crystal & space group & method & remark & result \\
\hline
melt-quenched amorphous Al0.89Pb0.11O0.58N0.58 & - & ML-r2SCAN+rVV10 & a learned potential made the glass & density ρ 3.91 g/cm3 \\
calcium osmium silicide (CaOs6Si4) & P-6m2, #187 & ML-DFT (r2SCAN) & - & G 110 GPa \\
Ar(100) (Fm-3m)/K2Pt(110) (Fm-3m) heterointerface, coincidence cell 2 & - & ML-r2SCAN+rVV10 with HSE06 band edges & - & valence-band edge of Ar above that of K2Pt -6.98 eV \\
Cu(110)/1L-phosphorene & - & ML-r2SCAN+rVV10 with HSE06 band edges & this method failed a lab check & electron injection barrier 0.44 eV \\